Machine-learning estimates, not calculations

{"formula": "TaN (10-11) (P-6m2) on a Zr3Al3C5 (0001) substrate", "xc": "surrogate r2SCAN+rVV10", "separation work [J/m2]": 2.99}